These calculated values have been blurred a little, so none is exact

Within approximate HSE06, a Ba_Hf substitution paired with an O vacancy in monoclinic HfO2 in P21/c is found to have a -2/-3 thermodynamic level (from VBM) of 5.65 eV.